Surrogate-model predictions

Crystal & Functional & Remark & W$_{sep}$ [J m-2] \\
\hline
tetragonal Hf$_{3}$Ge$_{2}$(111)/orthorhombic ScGe(001) & estimated r²SCAN+rVV10 & - & 2.8 \\
CsCl-type TmTl(110)/tetragonal GeO$_{2}$(110) & estimated r²SCAN+rVV10 & this method failed a lab check: work of separation & 2.3 \\
P63/mmc MoTe2(0001) on Pnma Mg2SiO4(100) & estimated r²SCAN+rVV10 & - & 0.4 \\
cubic TiRu(100)/hexagonal Co(0001) & estimated r²SCAN+rVV10 & - & 4.7 \\
I4/mmm Sr3Ti2O7(001) on Pnma ThSe2(100) & estimated r²SCAN+rVV10 & - & 0.3 \\
hexagonal Ta$_{2}$GaC(0001)/monoclinic Co$_{2}$Al$_{9}$(101) & estimated r²SCAN+rVV10 & - & 4.5 \\
P63/mcm Ti5Si3(10-10) on Pca21 HfO2(100) & estimated r²SCAN+rVV10 & this method failed a lab check: work of separation & 2.5 \\
cubic La(110)/cementite-type Cr$_{3}$C(010) & estimated r²SCAN+rVV10 & - & 3.1 \\
cubic BaMoO$_{3}$(100)/oP$_{10}$-CrB$_{4}$(100) & estimated r²SCAN+rVV10 & - & 3.8 \\
Fddd TiSi2(111) on P213 PtAl(100) & estimated r²SCAN+rVV10 & - & 2.6 \\
hexagonal TiB$_{2}$(10$\bar{1}$2)/CsCl-type SmRh(100) & estimated r²SCAN+rVV10 & - & 4.3 \\
cubic NbC(100)/tetragonal ZnF$_{2}$(100) & estimated r²SCAN+rVV10 & this method failed a lab check: work of separation & 1.3 \\
cubic FeNi$_{3}$(111)/trigonal PtSe$_{2}$(0001) & estimated r²SCAN+rVV10 & - & 1.8 \\
pyrochlore Bi$_{2}$Ir$_{2}$O$_{7}$(110)/orthorhombic BaMgF$_{4}$(010) & estimated r²SCAN+rVV10 & this method failed a lab check: work of separation & 0.7 \\
hexagonal Ni$_{3}$N(0001)/cubic KTaO$_{3}$(110) & estimated r²SCAN+rVV10 & this method failed a lab check: work of separation & 1.4 \\
cubic LaRh$_{2}$(100)/tetragonal Ta$_{2}$Ni(211) & estimated r²SCAN+rVV10 & - & 4.3 \\
α-Ti$_{3}$SiC$_{2}$(10$\bar{1}$2)/cubic PbS(100) & estimated r²SCAN+rVV10 & this method failed a lab check: work of separation & 1 \\
I4/mmm In(110) on P3121 GeO2(10-11) & estimated r²SCAN+rVV10 & this method failed a lab check: work of separation & 1.5 \\
hexagonal BaAg$_{5}$(0001)/hexagonal Hf(0001) & estimated r²SCAN+rVV10 & - & 2.8 \\
P63/mmc Al5C3N(0001) on I-42d AgGaTe2(103) & estimated r²SCAN+rVV10 & - & 0.5 \\
tetragonal PdHg(111)/fcc Au(100) & estimated r²SCAN+rVV10 & - & 2.3 \\
tetragonal TaTe$_{4}$(100)/bcc Na(100) & estimated r²SCAN+rVV10 & - & 1 \\
P6/mmm AlB2(0001) on Im-3m Nb(110) & estimated r²SCAN+rVV10 & - & 6 \\
cubic RbCl(110)/rhombohedral NaInS$_{2}$(10$\bar{1}$4) & estimated r²SCAN+rVV10 & - & 0.3 \\
wurtzite-structured AlN(10$\bar{1}$0)–Sr(111) interface & estimated r²SCAN+rVV10 & this method failed its lab check & 1.6 \\
1T-PdTe$_{2}$(0001)/hexagonal Li$_{3}$P(0001) & estimated r²SCAN+rVV10 & this method failed a lab check: work of separation & 0.8 \\
Fm-3m Ca(110) on P-62m Pd2Ge(10-10) & estimated r²SCAN+rVV10 & - & 2.7 \\
orthorhombic Sr$_{2}$Ta$_{2}$O$_{7}$(010)/orthorhombic NdGaO$_{3}$(100) & estimated r²SCAN+rVV10 & - & 1.3 \\
tetragonal ZrAl$_{3}$(001)/cubic CdSe(100) & estimated r²SCAN+rVV10 & this method failed a lab check: work of separation & 1.3 \\
monoclinic Pt$_{3}$Si(10$\bar{1}$)/monoclinic Hf$_{2}$Te(001) & estimated r²SCAN+rVV10 & - & 2.1 \\
wurtzite-structured AlN(11$\bar{2}$0)–Ce(111) interface & estimated r²SCAN+rVV10 & this method failed its lab check & 2.3 \\
hexagonal Tm(10$\bar{1}$0)/CsCl-type PrHg(110) & estimated r²SCAN+rVV10 & - & 2 \\